Compound	Symmetry	Case	Functional	Surface formation energy [J/m^2]
ScAg2In4	P4/mmm	(103) surface	ML-r2SCAN	0.79
(112̄)-oriented La₂YInO₆ surface	No. 14	-	ML-r2SCAN	1.16
(310)-oriented CuLi₂Al surface	No. 139	-	ML-r2SCAN	0.94
(310)-oriented RbPb₂₆S₂₆F surface	No. 107	-	ML-r2SCAN	0.27
(100)-oriented ordered KCd₀.₅Zn₀.₅F₃ surface	No. 2	-	ML-r2SCAN	0.47
(111)-oriented CePo₂I₂ surface	No. 12	-	ML-r2SCAN+rVV10	0.22
(101̄4)-oriented RbBiS₂ surface	No. 166	-	ML-r2SCAN+rVV10	0.34
(201̄)-oriented Zr₈C₃N₂ surface	No. 12	-	ML-r2SCAN+rVV10	2.18
Sr2NiScPO3	P4/nmm	(100) surface	ML-r2SCAN	1.02
(310)-oriented Zr₅Bi₃ surface	No. 140	-	ML-r2SCAN	1.16
(101)-oriented Sr₈Zn₄Nb₃SbO₂₀F₄ surface	No. 2	-	ML-r2SCAN+rVV10	1.20
(101)-oriented ordered Mo₀.₈₇₅W₀.₁₂₅Si₂ surface	No. 16	-	ML-r2SCAN	1.99